Neural-network predictions for known or invented materials (not first-principles results).

ML-r2SCAN+rVV10 with HSE06 band edges run on AlN(101̄0) [P6₃mc] on Mg₂Si(111) [Fm3̄m] finished: valence band offset (AlN relative to Mg₂Si) = -2.87 eV
ML-HSE06+D3 run on MnGe₇Te₈ (P2₁/c, #14) finished: predicted electronic band gap = 0.67 eV
ML-r2SCAN run on SrMg₂P₂ (I4/mmm, #139) finished: high-frequency relative permittivity = 7.41
ML-r2SCAN+U run on Cs₂RbU₃Cr₃O₁₈ (I222, #23), evaluated at temperature T = 300 K finished: k_L (no isotope scattering) = 0.89 W m⁻¹ K⁻¹
ML-r2SCAN run on Au (Fm3̄m, #225), As at infinite dilution finished: ΔH_sol (elemental solute reference) = 0.94 eV
ML-r2SCAN run on a-Ge₇Sb₈Te₆₄S₂₁ (at.%) (remark: a learned potential made the glass) finished: static dielectric constant ε_0 = 29.5
ML-r2SCAN run on Al with Cd in solid solution (750 K) finished: ΔG_seg at grain boundaries = -0.37 eV
ML-r2SCAN+rVV10 with HSE06 band edges run on InSbSe (Cm, #8), I_Se center, growth conditions most conducive to defect formation (remark: further charges may be stable) finished: formation energy with the Fermi level at midgap = 0.88 eV
ML-r2SCAN run on Rb2Sc(HPO3)2Cl (P-3m1) finished: hole eff. mass = 4.7 m_0
an ML model of the study of a defect (r2SCAN, against HSE06's band edges) run on MgAl₂GeN₄ (I4̄2m, #121), Hᵢ center (remark: further charges may be stable) finished: E_f(defect) at E_F = (E_V + E_C)/2 for the most favorable chemical potentials = 1.59 eV
ML-r2SCAN+rVV10 run on La₃MgAlS₇ (P2/c, #13), evaluated at temperature T = 300 K finished: k_L (no isotope scattering) = 1.73 W m⁻¹ K⁻¹
ML-r2SCAN run on Ti₂Pd₂SiC₃ (R3m, #160), V_Si⁰ center, at the Si-rich extreme finished: ΔE_f = 0.75 eV
ML-r2SCAN run on hexagonal perovskite Ba₃DyRu₂O₉, V_Ba⁰ center, at the Ba-rich extreme finished: ΔE_f = 6.88 eV
ML-HSE06 with spin-orbit coupling where it matters, over all directions run on Hg₃Mn₂O₆ (Pmm2, #25), carriers: electrons finished: m_e* = 0.69 m_0
ML-r2SCAN with HSE06 band edges run on Ba2PbO3 (P213), Pb on Ba's site, in the growth that favours it most (remark: further charges may be stable) finished: formation energy with the Fermi level at midgap = 0.28 eV
ML-HSE06 run on WS₂ (P6₃/mmc, #194), F_S center (remark: further charges may be stable) finished: ε(+/0) − E_v = 0.69 eV
ML-r2SCAN run on HoIr₅Pd₄Au₃ (P6̄, #174) finished: bulk resistivity at room temperature = 41.9 μΩ-cm
ML-r2SCAN+rVV10 run on Mg₃InAgTe₂S₃ (P3, #143), Ag/In site exchange, charge: 0 finished: formation energy of a close antisite pair = 0.97 eV
ML-r2SCAN with HSE06 band edges run on Ag₃In/c-BN(001) contact (remark: this method failed a lab check) finished: electron barrier height = 3.17 eV
ML-r2SCAN with HSE06 band edges run on CdSiAs2 (I-42d), As on Si's site (remark: further charges may be stable) finished: ε(0/−) − E_v = 1.33 eV
ML-r2SCAN run on Zr2Ni on CdS(0001) finished: interface energy = -1.36 J/m²
ML-r2SCAN+rVV10 run on NaTlHfCl₆ (P3̄1c, #163) finished: ΔE_f = -2.00 eV/atom
ML-r2SCAN with hybrid band edges run on a-LuO₁.₀₉N₀.₂₇–ML WSe₂ interface (remark: a learned potential made the glass; this method failed a lab check) finished: conduction-band offset ΔE_c (Lu₁O₁.₀₉N₀.₂₇ relative to WSe₂) = 2.24 eV
ML-r2SCAN run on Li2HgSnTeSe3 (Cm), neutral Li vacancy, Li-rich finished: ΔE_f = 2.69 eV
ML-r2SCAN run on BaZrSe₂S(100) surface (Pnma, #62) finished: ionization energy = 5.80 eV
ML-r2SCAN run on Sc4Au3Ni (P4/mmm) finished: unscreened plasma frequency = 5.55 eV
ML-r2SCAN with HSE06's shift run on a-Se₅₀As₄₀Sn₁₀ (remark: a learned potential made the glass; this method failed a lab check) finished: predicted Tauc optical gap = 1.22 eV
ML-HSE06 run on Dy3Au3Bi4 (P-62c), (0001) surface, from the bulk band edges (remark: 4f levels left out) finished: ionization energy = 4.43 eV
ML-r2SCAN run on BaNd₂O₄ (Pnma, #62) finished: m_e* = 0.74 m_0
ML-r2SCAN run on Co₉NiPd₂Rh₄ (R32, #155) finished: unscreened plasma frequency = 4.87 eV
ML-r2SCAN run on Zr₂NbGe₈ (P3̄1m, #162) finished: unscreened plasma frequency = 3.83 eV
ML-r2SCAN+rVV10 with HSE06 band edges run on ML h-BN on a Ru(112̄0) electrode (remark: this method failed a lab check) finished: electron barrier height = 2.25 eV